Surrogate-model predictions

Within ML-predicted r2SCAN+rVV10, Ni(111) on TiSi2(001) (C49 structure) (remark: this method has passed no lab check, and failed one on pairs that react) is found to have a work of separation of 4.3 J/m². Within ML-predicted r2SCAN+rVV10, TiIr$_3$(110) (Pm$\bar{3}$m)/zirconium dodecaboride (100) (Fm$\bar{3}$m) is found to have a work of separation of 5.03 J/m².